Machine-learning estimates, not calculations

Calculations on copper monotelluride (001) [Pmmn] with a SrNb4O6(001) [P4/mmm] overlayer with ML-r²SCAN+rVV10 yield a work of interfacial separation of 1.04 J/m².
With ML-r²SCAN+rVV10, we obtain for MnIr(110) [P4/mmm] with a nickel(100) [Fm-3m] overlayer a work of interfacial separation of 4.43 J/m².
Calculations on cadmium telluride (110) [F-43m] with a tetrairon nitride (111) [Pm-3m] overlayer with ML-r²SCAN+rVV10 (remark: this method failed a lab check: work of separation) yield a work of interfacial separation of 1.78 J/m².
Calculations on thallium antimony telluride (10-14) [R-3m] with an iron platinum (101) [P4/mmm] overlayer with ML-r²SCAN+rVV10 (remark: this method failed a lab check: work of separation) yield a work of interfacial separation of 1.78 J/m².
With ML-r²SCAN+rVV10, we obtain for dirhodium phosphide (100) [Fm-3m] with a TiTc(100) [Pm-3m] overlayer a work of interfacial separation of 4.9 J/m².
Calculations on lead fluoride (110) with a magnesium(0001) overlayer with ML-r²SCAN+rVV10 (remark: this method failed a lab check: a work of adhesion's change between two substrates) yield a work of separation (WoS) of 0.77 J/m².
Calculations on R-3m Sb(0001) on Fm-3m MgS(100) with ML-r²SCAN+rVV10 (remark: this method failed a lab check: work of separation) yield a work of interfacial separation of 0.33 J/m².
Calculations on trinickel silicide (110) [Pm-3m] with a TiRu(110) [Pm-3m] overlayer with ML-r²SCAN+rVV10 yield a work of interfacial separation of 5.05 J/m².
With ML-r²SCAN+rVV10, we obtain for Im-3m Li(111) on P63/mmc Li3P(0001) (remark: this method failed a lab check: work of separation) a work of interfacial separation of 0.82 J/m².
With ML-r²SCAN+rVV10, we obtain for R-3m RbDyO2(10-14) on Fm-3m ZrO2(110) a work of interfacial separation of 1.77 J/m².
With ML-r²SCAN+rVV10, we obtain for P4/nmm TaMoN(001) on Fm-3m NaF(100) (remark: this method failed a lab check: work of separation) a work of interfacial separation of 1.62 J/m².
Calculations on zinc germanium phosphide (110) [I-42d] with a SrPd2(100) [Fd-3m] overlayer with ML-r²SCAN+rVV10 (remark: this method failed a lab check: work of separation) yield a work of interfacial separation of 2 J/m².